Output of a DFT surrogate for materials that may not exist.

## triclinic As16 Gd1 K1 Mg15 Sr7(100) slab (P1, #1)
ML-r2SCAN results
specific surface energy: 0.69 J/m^2

## orthorhombic Br4 Ge1 Rb2(011) slab (Pnma, #62)
ML-r2SCAN results
specific surface energy: 0.12 J/m^2

## Ca3Zr2MoGe4 (Amm2), (010) surface
ML-r2SCAN results
specific surface energy: 0.80 J/m^2

## CdGa2PtN4 (I-42m), (100) surface
ML-r2SCAN results
specific surface energy: 1.38 J/m^2

## monoclinic Ca5 Ge4 Li8 Mg1 N12(113) slab (C2/m, #12)
ML-r2SCAN results
specific surface energy: 1.08 J/m^2

## Ni (Im-3m), (211) surface
ML-r2SCAN results
specific surface energy: 2.50 J/m^2

## LiAg2CuSe4 (I-4), (100) surface
ML-r2SCAN results
specific surface energy: 0.33 J/m^2

## Al2Si2O7 (P43212), (101) surface
ML-r2SCAN results
specific surface energy: 1.41 J/m^2